Throughout this document, values are a machine-learned model's estimates of what the named functional would produce, not calculations or measurements. Some random noise has been added.

The ML-estimated HSE06 hybrid DFT functional places the binding energy of the complex (> 0 is attractive) for neutral pair from neutral constituents for Na_i-Ge_Cd in zinc-blende cadmium telluride (F-43m, No. 216) at about 0.0 eV.
Our ML-estimated HSE06 hybrid DFT estimate of the binding energy (positive if they attract) (between neutral defects) for the copper–tantalum complex (Cu_Ga–Ta_i) in beta-gallium oxide (C2/m, No. 12) is 6.1 eV.
ML-estimated HSE06 hybrid DFT association energy (neutral pair from neutral constituents, positive if bound) for the Te–Se complex ($\mathrm{Te_{O}}$–$\mathrm{Se_{O}}$) in m-hafnium(IV) oxide: 1.0 eV.
As for a vacancy of Sb next to C on Ga's site in zinc-blende GaSb (F-43m), the binding energy of the complex (positive means attraction) for neutral pair from neutral constituents with ML-estimated HSE06 hybrid DFT comes out at 1.28 eV.
The ML-estimated HSE06 hybrid DFT result for the binding energy (positive if they attract) (between neutral defects) of the Ti_i–V_Cu center in cuprite Cu2O is 2.9 eV.
